Values estimated by a neural network for known or invented materials.

[ML-DFT-r2SCAN] O10 Sb2 Te1 Zn1 Zr2 (space group P2₁) (remark: without LO-TO splitting): highest zone-center phonon = 791 cm-1
[ML-DFT-HSE06] S4 Se2 Ta1 V2 (space group P3m1): estimated band gap = 0.0 eV
[ML-r²SCAN with HSE06's shift] amorphous Pd67La19Si9Ti5 oxide (remark: a learned potential made the glass; this method failed a lab check): estimated Tauc gap = 3.4 eV
[ML-r²SCAN+rVV10 with HSE06 band edges] Lu₂Si₂O₇ (110) (C2/m) contacted by ZrN (100) (Fm3̄m), lattice match 2 (remark: this method failed a lab check): electron barrier = 1.3 eV
[ML-r²SCAN+rVV10] La1 Sb1 Sr1 Te1 (space group R3m): formation energy = -1.7 eV/atom
[ML-DFT-r2SCAN] Zr2CoC2 (space group P63/mmc): estimated band gap = 0.0 eV
[ML-DFT-r2SCAN] amorphous aluminum titanium silicon oxide (Ti/(Al+Ti+Si) = 0.29, Si/(Al+Ti+Si) = 0.19) (remark: a learned potential made the glass): estimated gap with tail states = 3.1 eV
[ML-DFT-r2SCAN] Ag1 Br1 F1 Rb1 (space group P6̄m2): electronic permittivity = 3.1